Machine-learning estimates, not calculations

a film of cubic TmAu(110) on rhombohedral Ni3Se2(01-12) was studied in ML-r2SCAN+rVV10, where its interfacial work of separation equals 2.27 J/m². Within ML-r2SCAN+rVV10, a film of tetragonal Nb5Te4(110) on C-type Dy2O3(110) (remark: this method failed a lab check: work of separation) is found to have an interfacial work of separation of 0.78 J/m². a film of tetragonal Ag4SiO4(110) on monoclinic InNbO4(010) was studied in ML-r2SCAN+rVV10, where its interfacial work of separation equals 1.13 J/m². Within ML-r2SCAN+rVV10, a film of rutile-type IrO2(100) on Nowotny–Juza LiZnP(110) (remark: this method failed a lab check: work of separation) is found to have an interfacial work of separation of 2.05 J/m². Pnma IrSi(011) on P4/n SrBr2(110) was studied in ML-r2SCAN+rVV10 (remark: this method failed a lab check: work of separation), where its interfacial work of separation equals 0.55 J/m². Within ML-r2SCAN+rVV10, Pbam Ru5Si3(010) on P63/mmc Pr(0001) is found to have an interfacial work of separation of 3.68 J/m². Within ML-r2SCAN+rVV10, P63/mmc Ru(10-10) on Fm-3m Ir(110) is found to have an interfacial work of separation of 5.43 J/m². a film of tetragonal Sn(101) on hexagonal Sr(10-10) was studied in ML-r2SCAN+rVV10, where its interfacial work of separation equals 1.69 J/m². Within ML-r2SCAN+rVV10, a film of cubic YMg(100) on cubic HoTe(100) is found to have an interfacial work of separation of 1.45 J/m². Within ML-r2SCAN+rVV10, a film of orthorhombic Y3TaO7(010) on rhombohedral perovskite PrAlO3(01-12) is found to have an interfacial work of separation of 2.02 J/m². Within ML-r2SCAN+rVV10, a film of hexagonal TiB2(0001) on hexagonal HfB2(0001) is found to have an interfacial work of separation of 8.71 J/m². Within ML-r2SCAN+rVV10, a film of rhombohedral Al2O3(0001) on rhombohedral BaSnF6(11-20) is found to have an interfacial work of separation of 0.7 J/m².